ML estimates for real and hypothetical materials (not simulated directly).

Compound	Method	Remark	Result
InAs/In0.75Ga0.25P on InP(001)	ML-HSE06 + spin-orbit coupling	this method failed a lab check	conduction-band offset (In0.75Ga0.25P minus InAs) 0.53 eV
In0.3125Al0.125Ga0.5625N/GaN on Al0.1875Ga0.8125N(0001)	ML-HSE06 + spin-orbit coupling	this method failed a lab check	conduction-band offset (GaN minus In0.3125Al0.125Ga0.5625N) 0.70 eV
InAs0.875Sb0.125/In0.25Ga0.75Sb on AlAs0.4375Sb0.5625(001)	ML-HSE06 + spin-orbit coupling	this method failed a lab check	conduction-band offset (In0.25Ga0.75Sb minus InAs0.875Sb0.125) 0.88 eV
In0.25Ga0.75As0.25P0.75–Al0.375Ga0.625As0.75P0.25 heterointerface on GaAs(001)	ML-HSE06 + spin-orbit coupling	this method failed a lab check	conduction-band offset (Al0.375Ga0.625As0.75P0.25 minus In0.25Ga0.75As0.25P0.75) 0.12 eV
Cd0.625Zn0.375Se–Ga0.5625Al0.4375As heterointerface on InP(001)	ML-HSE06 + spin-orbit coupling	this method failed a lab check	conduction-band offset (Al0.4375Ga0.5625As minus Zn0.375Cd0.625Se) 0.57 eV
ZnTe/In0.375Al0.625As0.75P0.25 on ZnTe(001)	ML-HSE06 + spin-orbit coupling	this method failed a lab check	conduction-band offset (In0.375Al0.625As0.75P0.25 minus ZnTe) -0.65 eV
AlSb0.4375P0.5625–Al0.875In0.125P heterointerface on InP(110)	ML-HSE06 + spin-orbit coupling	this method failed a lab check	conduction-band offset (In0.125Al0.875P minus AlP0.5625Sb0.4375) -0.27 eV
Si0.1875Ge0.8125/Si0.5Ge0.375Sn0.125 on In0.8125Ga0.1875P(001)	ML-HSE06 + spin-orbit coupling	this method failed a lab check	conduction-band offset (Si0.5Ge0.375Sn0.125 minus Si0.1875Ge0.8125) -0.07 eV
Al0.4375In0.5625As–Ge0.6875Si0.3125 heterointerface on Ge(001)	ML-HSE06 + spin-orbit coupling	this method failed a lab check	conduction-band offset (Si0.3125Ge0.6875 minus In0.5625Al0.4375As) -0.12 eV
In0.5Ga0.5Sb/InAs0.9375Sb0.0625 on InAs(001)	ML-HSE06 + spin-orbit coupling	this method failed a lab check	conduction-band offset (InAs0.9375Sb0.0625 minus In0.5Ga0.5Sb) -0.81 eV
GaSb0.375As0.625–In0.625Al0.375As0.75P0.25 heterointerface on InP(110)	ML-HSE06 + spin-orbit coupling	this method failed a lab check	conduction-band offset (In0.625Al0.375As0.75P0.25 minus GaAs0.625Sb0.375) 0.13 eV
InSb0.4375P0.5625–InSb0.1875As0.8125 heterointerface on InAs(001)	ML-HSE06 + spin-orbit coupling	this method failed a lab check	conduction-band offset (InAs0.8125Sb0.1875 minus InP0.5625Sb0.4375) -0.45 eV
AlSb0.4375P0.5625–AlAs heterointerface on InP(001)	ML-HSE06 + spin-orbit coupling	this method failed a lab check	conduction-band offset (AlAs minus AlP0.5625Sb0.4375) 0.02 eV
Ge0.1875Si0.8125–Ge0.84375Sn0.15625 heterointerface on Si(001)	ML-HSE06 + spin-orbit coupling	this method failed a lab check	conduction-band offset (Sn0.15625Ge0.84375 minus Si0.8125Ge0.1875) 0.22 eV
Si0.53125Ge0.46875/Si0.09375Ge0.90625 on Ge(110)	ML-HSE06 + spin-orbit coupling	this method failed a lab check	conduction-band offset (Si0.09375Ge0.90625 minus Si0.53125Ge0.46875) 0.15 eV
AlSb/In0.6875Ga0.3125As0.5625Sb0.4375 on Al0.5625Ga0.4375Sb(001)	ML-HSE06 + spin-orbit coupling	this method failed a lab check	conduction-band offset (In0.6875Ga0.3125As0.5625Sb0.4375 minus AlSb) -1.17 eV
GaAs0.625P0.375/AlAs0.875P0.125 on Ge(110)	ML-HSE06 + spin-orbit coupling	this method failed a lab check	conduction-band offset (AlAs0.875P0.125 minus GaAs0.625P0.375) -0.07 eV
In0.125Ga0.875As0.0625P0.9375/GaAs0.375P0.625 on GaAs(110)	ML-HSE06 + spin-orbit coupling	this method failed a lab check	conduction-band offset (GaAs0.375P0.625 minus In0.125Ga0.875As0.0625P0.9375) -0.01 eV
Ga0.1875In0.8125As–Al0.5Ga0.5As0.25Sb0.75 heterointerface on GaAs0.5Sb0.5(001)	ML-HSE06 + spin-orbit coupling	this method failed a lab check	conduction-band offset (Al0.5Ga0.5As0.25Sb0.75 minus In0.8125Ga0.1875As) 1.13 eV
Sn0.0625Ge0.9375–Hg0.3125Zn0.6875S0.5625Se0.4375 heterointerface on In0.25Ga0.75P(001)	ML-HSE06 + spin-orbit coupling	this method failed a lab check	conduction-band offset (Hg0.3125Zn0.6875S0.5625Se0.4375 minus Ge0.9375Sn0.0625) -0.33 eV
In0.8125Ga0.1875As0.5P0.5–In0.9375Al0.0625As0.5P0.5 heterointerface on GaP0.125Sb0.875(110)	ML-HSE06 + spin-orbit coupling	this method failed a lab check	conduction-band offset (In0.9375Al0.0625As0.5P0.5 minus In0.8125Ga0.1875As0.5P0.5) 0.11 eV
In0.6875Al0.3125P/Al0.875Ga0.125As0.6875Sb0.3125 on InP(001)	ML-HSE06 + spin-orbit coupling	this method failed a lab check	conduction-band offset (Al0.875Ga0.125As0.6875Sb0.3125 minus In0.6875Al0.3125P) 0.13 eV
Al0.0625In0.9375P–In0.375Al0.4375Ga0.1875As heterointerface on AlAs0.8125P0.1875(110)	ML-HSE06 + spin-orbit coupling	this method failed a lab check	conduction-band offset (In0.375Al0.4375Ga0.1875As minus In0.9375Al0.0625P) 0.14 eV
Si0.875Ge0.03125Sn0.09375–Ge heterointerface on Si0.75Ge0.25(001)	ML-HSE06 + spin-orbit coupling	this method failed a lab check	conduction-band offset (Ge minus Si0.875Ge0.03125Sn0.09375) 0.40 eV
GaSb0.625P0.375–MgTe0.125Se0.875 heterointerface on Zn0.25Cd0.75Se(001)	ML-HSE06 + spin-orbit coupling	this method failed a lab check	conduction-band offset (MgSe0.875Te0.125 minus GaP0.375Sb0.625) 0.40 eV
Ge–Cd0.125Zn0.875Se heterointerface on Ge(110)	ML-HSE06 + spin-orbit coupling	this method failed a lab check	conduction-band offset (Zn0.875Cd0.125Se minus Ge) -0.03 eV
In0.5Ga0.5As0.6875Sb0.3125–InP heterointerface on InP(001)	ML-HSE06 + spin-orbit coupling	this method failed a lab check	conduction-band offset (InP minus In0.5Ga0.5As0.6875Sb0.3125) 0.16 eV
Ga0.5In0.5As–In0.0625Al0.875Ga0.0625As heterointerface on InP(001)	ML-HSE06 + spin-orbit coupling	this method failed a lab check	conduction-band offset (In0.0625Al0.875Ga0.0625As minus In0.5Ga0.5As) 0.67 eV
Ga0.0625In0.9375P–In0.3125Al0.0625Ga0.625As heterointerface on InP(001)	ML-HSE06 + spin-orbit coupling	this method failed a lab check	conduction-band offset (In0.3125Al0.0625Ga0.625As minus In0.9375Ga0.0625P) -0.21 eV
In0.3125Al0.375Ga0.3125As–InP heterointerface on InP(001)	ML-HSE06 + spin-orbit coupling	this method failed a lab check	conduction-band offset (InP minus In0.3125Al0.375Ga0.3125As) -0.11 eV
Sn0.09375Ge0.90625–Al0.9375In0.0625As heterointerface on Si0.75Ge0.25(110)	ML-HSE06 + spin-orbit coupling	this method failed a lab check	conduction-band offset (In0.0625Al0.9375As minus Ge0.90625Sn0.09375) 0.04 eV
In0.5Ga0.5As0.9375Sb0.0625–InAs heterointerface on InAs(001)	ML-HSE06 + spin-orbit coupling	this method failed a lab check	conduction-band offset (InAs minus In0.5Ga0.5As0.9375Sb0.0625) -0.08 eV